Rough figures, taken from calculations and perturbed at random

formula, space group, system, method, remark, result
rutile GeO2, P42/mnm, Sb on Ge's site next to a vacancy of Ge, approximate HSE06, the host may rearrange around Sb_Ge–v_Ge(0); v_Ge(0) can rearrange into a lower defect; the host may rearrange around v_Ge(0); v_Ge can rearrange into a lower defect, binding energy (positive if they attract) (between neutral defects) 3.16 eV
monoclinic HfO2, -, C at a site normally held by O next to substitutional Sn on the Hf site, approximate HSE06, -, fixed-charge binding energy for C_O(-2) + Sn_Hf(0) → C_O–Sn_Hf(-2) 0.85 eV
cubic In2O3, -, C_O-Sn_In complex, approximate HSE06, -, binding energy in the neutral charge state 0.68 eV
monoclinic ZrO2, -, La on Zr's site next to Sc on Zr's site, approximate HSE06, the host may rearrange around La_Zr–Sc_Zr(0), binding energy (positive if they attract) (between neutral defects) 1.27 eV
α-quartz SiO2, -, complex of a Ge_Si substitution and S at an O site, approximate HSE06, the host may rearrange around Ge_Si–S_O(-2), -1/-2 transition level relative to the CBM (downward) 1.22 eV
wurtzite BeO, -, diffusing Ni interstitials [0], approximate HSE06, -, migration energy (within the (0 0 1) plane) 0.92 eV
wurtzite GaN, -, As_N-P_N complex, approximate HSE06, -, binding energy evaluated at the conduction band's bottom 0.16 eV
"hafnon, HfSiO4", -, La on Hf's site, approximate HSE06, -, (0/-1) level measured from the valence band maximum 0.08 eV
rhombohedral LaAlO3, -, Mg_Al substitution next to nitrogen on the oxygen site, approximate HSE06, Mg_Al–N_O(+1) has rearranged away from the named sites; the host may rearrange around Mg_Al–N_O(+1), thermodynamic +2/+1 level above the valence band 1.3 eV
zinc-blende GaAs, -, Si_Ga-Si_Ga complex, approximate HSE06, -, binding energy (positive if they attract) (Fermi level at mid-gap) -0.26 eV
Si, -, "vacancy-mediated Al_Si (V_Si partner) with charge -1, diamond-cubic", approximate r2SCAN, "In r2SCAN, at the lowest form, the triplet lies only +0.06 eV from the closed shell before it relaxes, and it has a path only in the smaller cell", migration barrier (in all three dimensions) 1.43 eV
"crystalline InGaZnO4, with Ga and Zn ordered in rows", -, Li_Zn-Mg_Zn pair, approximate HSE06, -, "complex binding energy, Li_Zn(0) + Mg_Zn(0) → Li_Zn–Mg_Zn(0) 0.06 eV"
anatase TiO2, -, F_O-F_O pair, approximate HSE06, -, binding energy of the neutral pair -0.04 eV
wurtzite ZnO, P63mc, one Sn atom in place of a host Zn atom and In occupying one Zn site side by side, approximate HSE06, -, Fermi-level-dependent binding energy at the valence band's top -1.21 eV
β-Si3N4, -, complex of Mg at a Si site and O substituting for N, approximate HSE06, -, binding energy (positive if they attract) (Mg_Si(-2) + O_N(+1) → Mg_Si–O_N(-1)) 2.47 eV
"Hf0.5Zr0.5O2 in hafnia's polar orthorhombic form, with Hf and Zr in alternate (001) planes", -, N_O substitutional defect and a single N atom replacing O on neighbouring sites, approximate HSE06, -, neutral binding energy 1.06 eV